# Properties predicted by machine learning for possibly hypothetical materials

With ML-r²SCAN, we obtain for Sr₂Co₆As₅ (I4/mmm) a plasma frequency of 3.16 eV. With ML-r²SCAN, we obtain for C₆H₁₀N₈O₅ (P-1) (T = 300 K) an isotopically pure lattice thermal conductivity of 1.75 W/(m K). With ML-HSE06 + SOC, we obtain for the CdSe₀.₆₂₅S₀.₃₇₅/Al₀.₆₈₇₅In₀.₃₁₂₅As heterojunction, strained to In₀.₇₅Al₀.₂₅As (001) (remark: this method failed a lab check) an electron barrier from the first layer into the second of 0.80 eV. With ML-LDA, we obtain for MgRhTl (Cmcm) a shear modulus of 30.6 GPa. Calculations on Sr₃Ag₇Sb₄ (C2/m) with ML-r²SCAN yield a plasma frequency of 2.19 eV. Calculations on a (010)-oriented surface of ordered Mg₀.₈Cd₁.₂SO (Amm2) with ML-r²SCAN yield an ionization potential of 5.85 eV. Calculations on Ca₃In₂Sn₂Se₆S₂ (C2/c) with ML-r²SCAN yield a static permittivity of 45.4. Calculations on BiGa₂S₄ (P4/nnc) with ML-r2SCAN+rVV10 yield a mean lattice thermal conductivity with one isotope of each element at 300 K by the Boltzmann equation in r2SCAN of 4.7 W/(m K). Calculations on GdAg₁₃ (Fm-3c) with ML-r²SCAN yield a bulk modulus of 94 GPa. With ML-r2SCAN0, we obtain for Ba₂₄Sr₁₁YO₃₆ (Pmmm) a predicted band gap of 0.07 eV. With ML-r²SCAN, we obtain for Nb4In5Zn2 (P2/m) a predicted band gap of 0.00 eV. With ML-r2SCAN+rVV10 with HSE06 band edges, we obtain for P63/mmc Sr(0001) on Pnma BaI2(001) (remark: this method failed a lab check) an electron barrier of 0.43 eV. Calculations on K₄TlCl₅ (I4/m) with ML-r2SCAN and r2SCAN+rVV10 yield a static permittivity of 7.2. Calculations on TiN(001) on PtCoO2(01−12) (delafossite structure) with ML-r2SCAN+rVV10 (remark: this method failed a lab check) yield a work of separation of 2.16 J/m². Calculations on Nd₃Ti₄O₁₂ (Pnma) with ML-r2SCAN+U yield a mean linear thermal expansion at 300 K of 8.7 ppm/K. Calculations on VFeGe₂Mo₃Rh₄ (P-1) with ML-r²SCAN yield a plasma frequency of 2.51 eV. With an ML model of a learned potential, we obtain for a-TeS (atomic ratio Te:S = 21:79) a density of 3.05 g/cm³. Calculations on NaLiHfO₃ (Fmmm) with ML-r²SCAN yield a hole mass of 1.89 m_e. Calculations on Pr₆Nd₆UMoS₁₂O₁₂ (P3m1) with ML-HSE06+D3 (remark: 4f levels left out) yield a predicted band gap of 1.62 eV. Calculations on a (100)-oriented surface of tetragonal platinum(II) sulfide (from the bulk band edges) with ML-r²SCAN yield an ionization potential of 5.83 eV. With ML-r2SCAN+rVV10, we obtain for a-SbTeSe (atomic ratio Sb:Te:Se = 17:22:61) (remark: a learned potential made the glass) a Young's modulus of 17.7 GPa. With ML-r2SCAN+rVV10, we obtain for amorphous Ta71Co16Al13 oxide (remark: a learned potential made the glass) a formation energy of -2.94 eV/atom. Calculations on Sr₅As₂S₂ (Pnma) with ML-r²SCAN yield a hole mass of 1.12 m_e. Calculations on a (0001)-oriented surface of AuY₇Si (P-3m1) with ML-r²SCAN yield a work function of 3.15 eV.